According to ML-r²SCAN+U, SrNi2V2O8 (R-3) has a mean electron effective mass of 7.2 electron masses.
At the ML-r2SCAN level, Sr2AlTaO6 (P4mm) shows a mean electron effective mass of 0.72 electron masses.
According to ML-r²SCAN+rVV10, monoclinic KRhP₂O₇ (P2₁/c) has a mean electron effective mass of 3.1 electron masses.
According to ML-r²SCAN+rVV10, C9H7Br2NO2 (Cc) has a mean electron effective mass of 6.3 electron masses.
At the ML-r²SCAN+rVV10 level, monoclinic CsAlTeS (Cc) shows a mean electron effective mass of 0.49 electron masses.
At the ML-r2SCAN level, monoclinic PbMoO₄ (lead(II) molybdate) (C2/c) shows a mean electron effective mass of 1.71 electron masses.
At the ML-r2SCAN level, triclinic Ca₂CuF₆ (P1̄) shows a mean electron effective mass of 24.4 electron masses.
According to ML-r2SCAN, orthorhombic RbCoScF₆ (Imma) has a mean electron effective mass of 12.2 electron masses.
According to ML-r2SCAN, monoclinic Na₂CeYS₄ (P2/m) has a mean electron effective mass of 0.88 electron masses.
At the ML-r2SCAN level, monoclinic CuH₁₀C₈N₁₅ (P2₁/c) shows a mean electron effective mass of 19.9 electron masses.
According to ML-r²SCAN+U, monoclinic CoSn(PO₄)₂ (P2₁/m) has a mean electron effective mass of 0.60 electron masses.
According to ML-r2SCAN, CsRbF2 (Pnma) has a mean electron effective mass of 0.45 electron masses.
At the ML-r²SCAN+rVV10 level, Sr6Sb2PN (P21/c) shows a mean electron effective mass of 0.254 electron masses.
At the ML-r²SCAN+rVV10 level, TlSmTe2 (R-3m) shows a mean electron effective mass of 0.60 electron masses.
At the ML-r2SCAN level, orthorhombic Na₆Ti₂O₇ (Pmn2₁) shows a mean electron effective mass of 0.67 electron masses.
At the ML-r2SCAN level, monoclinic Cu₅SnO₄(GaO₃)₂ (P2₁/c) shows a mean electron effective mass of 3.8 electron masses.